Predictions of a model fitted to DFT for materials that may not exist (not first-principles results):

| crystal | functional | remark | density [g/cm3] |
|---|---|---|---|
| a-Si29.5Al8.5Ca2.4O30.4N29.2 | ML-r²SCAN+rVV10 | a learned potential made the glass | 2.8 |